Estimated by a model fitted to DFT

We ran ML-estimated r2SCAN+rVV10 on rock-salt TbAs(100) on cubic HoTe(100) and found that its interfacial work of separation is 1.39 J/m2.
When cubic BaMoO3(100) on tetragonal MoO2(100) is calculated with ML-estimated r2SCAN+rVV10, the interfacial work of separation is 1.81 J/m2.
When orthorhombic SrNbO3(010) on A15 Nb3Au(100) is calculated with ML-estimated r2SCAN+rVV10, the interfacial work of separation is 2.7 J/m2.
When orthorhombic Ag3PS4(010) on orthorhombic LiC(112) is calculated with ML-estimated r2SCAN+rVV10, the interfacial work of separation is 0.49 J/m2.